Throughout this document, values are a machine-learned model's estimates of what the named functional would produce, not calculations or measurements. Some random noise has been added.

The separation energy per unit area (after relaxation, impurity kept on the side that minimizes the energy) obtained with estimated r2SCAN+rVV10 for Ni(001)/matlockite-type BiOCl(001) with H at an areal density of 9.3 nm^-2 between film and substrate (remark: this method failed a lab check: a work of adhesion's change between two substrates) is 0.53 J/m².
The estimated HSE06 neutral-pair binding energy for Zr at an interstitial site as a nearest neighbour of one H atom in place of a host N atom in cubic BN is 6.1 eV.
Checked the estimated HSE06 binding energy (neutral pair relative to its separate neutral parts, positive if bound) for a complex of substitutional Ni on the Ge site and substitutional Br at nearest-neighbour separation in Ge (Fd-3m) and got about 1.53 eV.
For the Cu interstitial at the interface between In and Si(111) (remark: an idealized interface), the segregation energy (dopant energy at the best interface site minus that inside the semiconductor) at the estimated r2SCAN level of theory is about -1.4 eV.
System: ZnTe (F-43m) in which a vacancy left by a missing Te atom has captured the Cr interstitial (remark: all defects neutral); functional: estimated HSE06; pairwise binding energy: about 1.7 eV.
Next is Al at an interstitial site as a nearest neighbour of a single N interstitial in germanium, where estimated HSE06 puts the neutral complex binding energy at 3.1 eV.
Applied to a single Pt atom replacing Al in the first coordination shell of the Y-on-Al substitution in α-Al2O3, estimated HSE06 gives the pair binding energy (energy of the isolated neutral defects minus that of the neutral pair) as 0.9 eV.
Our estimated HSE06 estimate of the incremental binding energy (separate cluster and interstitial minus the combined complex, all neutral) for an extra Mo atom between lattice sites attached to a vacancy whose nearest neighbours include one B in germanium is 4.0 eV.
System: Ge at a site normally held by Te adjacent to an extra Mn atom on the monolayer in monolayer MoTe2; functional: estimated HSE06; pair dissociation energy (energy needed to split the neutral pair into isolated neutral defects): 1.2 eV.
Estimated HSE06 | a single Cd atom replacing W and a single Bi atom replacing W in adjacent positions in the monolayer WS2 lattice | binding energy (neutral pair relative to its separate neutral parts, positive if bound) | about 1.8 eV
Estimated r2SCAN | an interface holding 10.1 atoms/nm² of B between TiN(001) and ZrO2(-111) (baddeleyite structure) (remark: not checked against measurements) | work of adhesion (energy per area to part the interface into relaxed surfaces, leaving the impurity where the energy is lower) | 1.1 J/m²
The estimated HSE06 prediction for the neutral-state binding energy of the 1NN complex of a single C interstitial with the Co_Zr substitutional defect in HfZrO4 (Pc) is 3.6 eV.
